Calculated results with some random noise added

formula & symmetry & system & theory & remark & result \\
\hline
HfO2 & Pca21 & Ti on Hf's site next to interstitial H & approximate HSE06 & - & ε(-2/-3) measured down from the conduction band edge 0.79 eV \\
3C-SiC & - & Al on the Si sublattice with a single B atom replacing C as its nearest neighbour & approximate HSE06 & at or just beyond a band edge in HSE06 & +1/0 level below the conduction band minimum 1.94 eV \\